Task: estimate the ML-r2SCAN+rVV10 result for amorphous La45Mo35Nb20 oxide (remark: a learned potential made the glass).
Answer: energy of formation -3.1 eV per atom

Task: estimate the ML-r2SCAN+rVV10 result for Hf26.4Zr3.9Sc3.2Y2.1O56N8.4 glass (remark: a learned potential made the glass).
Answer: energy of formation -3.5 eV per atom

Task: estimate the ML-r2SCAN+rVV10 result for Al-Zr-Hf-P-O glass (cation ratio Al:Zr:Hf:P = 72:15:7:6) (remark: a learned potential made the glass).
Answer: energy of formation -3.3 eV per atom

Q: What does ML-r2SCAN+rVV10 give for germanium-tellurium-sulfur glass (39 at.% Ge, 45 at.% Te and 16 at.% S) (remark: a learned potential made the glass)?
A: The energy of formation is 0.0 eV per atom.

Q: What does ML-r2SCAN+rVV10 give for Hf-Zn-Zr-O glass (cation ratio Hf:Zn:Zr = 39:33:28) (remark: a learned potential made the glass)?
A: The energy of formation is -3.2 eV per atom.

Task: estimate the ML-r2SCAN+rVV10 result for (Al0.78Lu0.22)2O3 glass (remark: a learned potential made the glass).
Answer: energy of formation -3.4 eV per atom

Q: What does ML-r2SCAN+rVV10 give for Si18.2P18.2O26.7N36.9 glass (remark: a learned potential made the glass)?
A: The energy of formation is -1.5 eV per atom.

Task: estimate the ML-r²SCAN result for amorphous Fe57Hf32B11 (remark: a learned potential made the glass).
Answer: energy of formation 0.0 eV per atom

Q: What does ML-r2SCAN+rVV10 give for amorphous Zn92In4Sn4 oxide (remark: a learned potential made the glass)?
A: The energy of formation is -1.6 eV per atom.

Q: What does ML-r2SCAN+rVV10 give for In-Si-La-O glass (cation ratio In:Si:La = 59:21:20) (remark: a learned potential made the glass)?
A: The energy of formation is -2.5 eV per atom.

Q: What does ML-r2SCAN+rVV10 give for indium-silicon-antimony-selenium glass (7 at.% In, 12 at.% Si, 22 at.% Sb and 59 at.% Se) (remark: a learned potential made the glass)?
A: The energy of formation is -0.3 eV per atom.

Q: What does ML-r²SCAN give for glassy magnesium-niobium-cobalt-tantalum (43 at.% Mg, 20 at.% Nb, 19 at.% Co and 18 at.% Ta) (remark: a learned potential made the glass)?
A: The energy of formation is 0.2 eV per atom.